Ag2P2O5 [P-1] by ML-r²SCAN+rVV10 -> hole effective mass mh* 2.64 mₑ
triclinic C14H28N2O8 [P-1] by ML-r²SCAN+rVV10 -> hole effective mass mh* 12.0 mₑ
triclinic Na2Mg5Mo4O16Cl4 [P-1] by ML-r²SCAN+U -> hole effective mass mh* 10.2 mₑ
monoclinic Ge14H10O6Mo [P21/m] by ML-r²SCAN+rVV10 -> hole effective mass mh* 1.41 mₑ
triclinic Be4NbVN6 [P1] by ML-r2SCAN -> hole effective mass mh* 1.21 mₑ
Na2HfSe3 [C2/m] by ML-r2SCAN -> hole effective mass mh* 0.79 mₑ
tetragonal Cu2CdO4 [I41/amd] by ML-r²SCAN+U -> hole effective mass mh* 3.04 mₑ
triclinic YCu3GeI4Br4 [P-1] by ML-r²SCAN+rVV10 -> hole effective mass mh* 3.6 mₑ
cubic CaSiF6 (calcium hexafluorosilicate) [Fm-3m] by ML-r2SCAN -> hole effective mass mh* 7.2 mₑ
RaLa2CoS5 [P1] by ML-r2SCAN -> hole effective mass mh* 5.1 mₑ
Ca5H12ClN3O2 [P21] by ML-r²SCAN+rVV10 -> hole effective mass mh* 7.2 mₑ
triclinic C16H14N2O3S [P-1] by ML-r²SCAN+rVV10, averaged at 300 K -> direction-averaged hole mass 9.8 mₑ
Cs2Mn3Se2O2 [Ibam] by ML-r²SCAN+rVV10 -> hole effective mass mh* 5.3 mₑ
tetragonal CsMg4P3 [P4/mmm] by ML-r²SCAN+rVV10 -> hole effective mass mh* 1.14 mₑ
Mg3AlRhO6 [R-3c] by ML-r2SCAN -> hole effective mass mh* 3.4 mₑ
triclinic C7H8AgN5O3 [P-1] by ML-r²SCAN+rVV10 -> hole effective mass mh* 7.7 mₑ
KPa(PO4)2 [P-3] by ML-r2SCAN -> hole effective mass mh* 4.5 mₑ
monoclinic K3Ag6P3Se8O4 [P21/c] by ML-r²SCAN+rVV10 -> hole effective mass mh* 1.20 mₑ
tetragonal Ti2TaO6 [P-421m] by ML-r2SCAN -> hole effective mass mh* 5.2 mₑ
MnK(BF4)F2 [C2] by ML-r²SCAN+U -> hole effective mass mh* 31.6 mₑ
triclinic BaWN3 [P1] by ML-r2SCAN -> hole effective mass mh* 1.84 mₑ
LiBe2AlS4 [Pna21] by ML-r2SCAN -> hole effective mass mh* 1.24 mₑ
SrGeSe2 [Pmc21] by ML-r2SCAN -> hole effective mass mh* 0.63 mₑ
monoclinic C13H14ClN3O3Pt [P2] by ML-r²SCAN+rVV10 -> hole effective mass mh* 8.9 mₑ